Approximate values from a learned model

[ML-r2SCAN+rVV10] Au(111)/Mg-terminated KMgF3(001) (remark: this method failed a lab check): work of separation (WoS) = 0.48 J/m^2
[ML-HSE06] amorphous 28.4La2O3·35.1TiO2·29.7SiO2·6.8Al2O3 (remark: a learned potential made the glass): predicted band gap E_g including band-tail states = 4.88 eV